{"compound": "Pt2Te", "space_group": "C2/m", "method": "ML-r²SCAN", "compression modulus [GPa]": 119}